{"formula": "CrOs3 intermetallic", "sg": "Pm-3m, no. 221", "case": "(111)-oriented surface", "xc": "an ML model of the study of adsorption in HSE06 (starting from r2SCAN's structures)", "sulfur adsorption energy calculated with the HSE06 hybrid functional [eV]": -2.51}
{"formula": "Be4Sb3Se", "sg": "Cmmm, no. 65", "xc": "ML-DFT (r2SCAN)", "resistivity ρ at 300 K [μΩ-cm]": 24.7}
{"formula": "C12H12N6O2", "sg": "P21/c, no. 14", "xc": "ML-DFT (r2SCAN)", "remark": "without LO-TO splitting", "highest Γ-point phonon frequency [1/cm]": 3308}
{"formula": "molybdenum gallium silicide (MoGaSi)", "sg": "P4/nmm, no. 129", "xc": "ML-rev-vdW-DF2", "predicted bandgap energy [eV]": 0.00}
{"formula": "thulium tantalum boride (Tm2Ta21B6)", "sg": "Fm-3m, no. 225", "xc": "ML-DFT (r2SCAN)", "elastic shear modulus [GPa]": 88}
{"formula": "SmMoO4Cl", "sg": "C2/m, no. 12", "xc": "ML-DFT (r2SCAN)", "ion-clamped dielectric constant": 3.42}
{"formula": "amorphous Sr54Si28Sc18 oxynitride with 23% N", "xc": "ML-hybrid DFT (HSE06)", "remark": "a learned potential made the glass", "predicted bandgap energy with band tails included [eV]": 3.44}
{"formula": "Sc6Fe2La intermetallic", "sg": "Immm, no. 71", "case": "(100)-oriented surface", "xc": "ML-DFT (r2SCAN)", "surface energy per unit area [J/m2]": 1.15}
{"formula": "potassium lanthanum cerium sulfide (K3LaCe2S6)", "sg": "C2/m, no. 12", "xc": "ML-r2SCAN+rVV10", "elastic shear modulus [GPa]": 25.4}
{"formula": "V3Ba on amorphous ZrO2", "xc": "ML-DFT (r2SCAN)", "remark": "a learned potential made the glass; this method failed a lab check", "Φ_m,eff [eV]": 3.57}
{"formula": "Fm-3m Ca(100) on Fm-3m LiH(100)", "xc": "ML-r2SCAN+rVV10 with HSE06 band edges", "remark": "this method failed a lab check", "Schottky barrier height for electrons [eV]": 0.87}
{"formula": "Pt0.62Ni0.22Mo0.16 glass", "xc": "ML-DFT (r2SCAN)", "remark": "a learned potential made the glass", "volumetric mass density [g/cm3]": 15.23}
{"formula": "Ag3GeF7", "sg": "Cm, no. 8", "xc": "ML-DFT (r2SCAN)", "remark": "without LO-TO splitting", "highest Γ-point phonon frequency [1/cm]": 618}
{"formula": "ordered Mg0.25Hg0.75As4", "sg": "Ama2, no. 40", "case": "antisite Mg on the As sublattice (MgAs)", "xc": "ML-DD-RSH-CAM", "remark": "further charges may be stable", "(0/+) charge transition level above the VBM [eV]": 0.45}
{"formula": "chromium platinum antimonide (Cr2Pt7Sb)", "sg": "P-6m2, no. 187", "xc": "ML-DFT (r2SCAN)", "elastic shear modulus [GPa]": 54}
{"formula": "sodium lithium cerium oxide (Na2Li6CeO6)", "sg": "R-3, no. 148", "case": "(0001)-oriented surface", "xc": "ML-DFT (r2SCAN)", "surface energy per unit area [J/m2]": 0.53}
{"formula": "AgLiMg2Zn2Al2Te8", "sg": "P-4", "case": "(001) surface", "xc": "ML-DFT (r2SCAN)", "surface energy per unit area [J/m2]": 0.42}
{"formula": "In0.125Al0.125Ga0.75As0.375Sb0.625/InxAl1−xAs (x = 0.6875) heterostructure grown on GaSb(001)", "xc": "ML-HSE06 with spin–orbit coupling", "remark": "this method failed a lab check", "conduction band lineup (In0.6875Al0.3125As measured from In0.125Al0.125Ga0.75As0.375Sb0.625) [eV]": -0.21}
{"formula": "ErRh2Ga", "sg": "P4/mmm", "case": "(111) surface", "xc": "ML-DFT (r2SCAN)", "WF [eV]": 4.04}
{"formula": "In0.6875Ga0.3125As0.75P0.25/InxGa1−xP (x = 0.375) heterostructure grown on Si(001)", "xc": "ML-HSE06 with spin–orbit coupling", "remark": "this method failed a lab check", "valence band lineup (In0.6875Ga0.3125As0.75P0.25 measured from In0.375Ga0.625P) [eV]": 0.62}
{"formula": "film of PtTa on amorphous silica", "xc": "ML-DFT (r2SCAN)", "remark": "a learned potential made the glass", "unrelaxed W_ad [J/m2]": 1.35}
{"formula": "largely disordered ScTc on amorphous HfO2", "xc": "ML-DFT (r2SCAN)", "remark": "a learned potential made the glass", "unrelaxed W_ad [J/m2]": 4.40}
{"formula": "MgGe(BO3)2", "sg": "R-3, no. 148", "case": "neutral O-site vacancy (VO), oxygen-rich environment", "xc": "ML-DFT (r2SCAN)", "ΔE_f [eV]": 6.08}
{"formula": "K2UO4", "sg": "I4/mmm", "case": "Sr on K's site", "xc": "ML-r2SCAN with HSE06 band edges", "remark": "further charges may be stable", "(0/+) charge transition level above the VBM [eV]": 2.92}
{"formula": "Im-3m Li(110) on R-3m SrUO4(01-12)", "xc": "ML-r2SCAN+rVV10", "remark": "this method failed a lab check", "work per unit area to separate the interface into two free surfaces [J/m2]": 1.92}
{"formula": "HgCdBe2Te4", "sg": "I-4", "case": "(001) surface", "xc": "ML-DFT (r2SCAN)", "E_vac − E_VBM [eV]": 5.37}
{"formula": "2L-Sb2Te2S", "xc": "ML-r2SCAN+rVV10", "remark": "this method failed a lab check", "energy per unit area required to separate the layers [J/m2]": 0.308}
{"formula": "2L-Er2CCl2", "xc": "ML-r2SCAN+rVV10", "remark": "this method failed a lab check", "energy per unit area required to separate the layers [J/m2]": 0.228}
{"formula": "SrxCa1−xSnO3 (x = 0.5)/calcium hafnate heterostructure grown on NaTa0.75Sb0.25O3(001)", "xc": "an ML model of a dielectric-dependent hybrid with spin–orbit coupling", "remark": "this method failed a lab check", "valence band lineup (Sr0.5Ca0.5SnO3 measured from CaHfO3) [eV]": -0.45}
{"formula": "Mg2MoN3", "sg": "C2/m", "case": "temperature: 300", "xc": "ML-DFT (r2SCAN)", "lattice contribution to the thermal conductivity at 300 K (directional average, single isotope per element, r2SCAN + BTE) [W m⁻¹ K⁻¹]": 12.0}
{"formula": "Y3Co4Si6", "sg": "Cmmm", "xc": "ML-DFT (r2SCAN)", "formation energy per atom [eV/atom]": -0.71}
{"formula": "Sr2NiGa3 intermetallic", "sg": "P63/mmc, no. 194", "xc": "ML-DFT (r2SCAN)", "formation energy per atom [eV/atom]": -0.39}